Estimates for ideal, clean interfaces

Task: estimate the ML-estimated r2SCAN+rVV10 result for hexagonal LaZn₅ (0001) deposited on body-centered tetragonal In (110).
Answer: work of separation 1.8 J/m²

Task: estimate the ML-estimated r2SCAN+rVV10 result for cubic CsPbCl₃ (110) deposited on tetragonal AlInAs₂ (112) [zincblende (110)].
Answer: work of separation 0.5 J/m²

Q: What does ML-estimated r2SCAN+rVV10 give for P4/mmm FePt(001) on Im-3m Nb(110)?
A: The work of separation is 5.5 J/m².

Q: What does ML-estimated r2SCAN+rVV10 give for Pm-3m ZrRu(110) on Fd-3m Mg2GeO4(110) (remark: this method failed a lab check: work of separation)?
A: The work of separation is 3 J/m².

Task: estimate the ML-estimated r2SCAN+rVV10 result for tetragonal Ba₂SnO₄ (001) deposited on rhombohedral InSe (0001).
Answer: work of separation 0.3 J/m²

Q: What does ML-estimated r2SCAN+rVV10 give for orthorhombic Ta₅B₆ (010) deposited on CsCl-type PrCd (110)?
A: The work of separation is 3.2 J/m².

Task: estimate the ML-estimated r2SCAN+rVV10 result for P63/mmc CaIn2P2(10-12) on P4/nmm LaCuOS(101).
Answer: work of separation 1.5 J/m²

Task: estimate the ML-estimated r2SCAN+rVV10 result for Fddd TiGe2(001) on Fm-3m SnF3(100) (remark: this method failed a lab check: work of separation).
Answer: work of separation 0.9 J/m²

Task: estimate the ML-estimated r2SCAN+rVV10 result for hexagonal TaS₂ (0001) deposited on 4H-CdBr₂ (0001) (remark: this method failed a lab check: work of separation).
Answer: work of separation 0.2 J/m²

Q: What does ML-estimated r2SCAN+rVV10 give for hexagonal NiAs (10-10) deposited on tetragonal PtS (101) (remark: this method failed a lab check: work of separation)?
A: The work of separation is 1.2 J/m².

Q: What does ML-estimated r2SCAN+rVV10 give for cubic LaZn (110) deposited on orthorhombic Ca₃VN₃ (100) (remark: this method failed a lab check: work of separation)?
A: The work of separation is 1.2 J/m².

Q: What does ML-estimated r2SCAN+rVV10 give for P63/mmc Ta2GaC(0001) on F-43m CdTe(100) (remark: this method failed a lab check: work of separation)?
A: The work of separation is 2.1 J/m².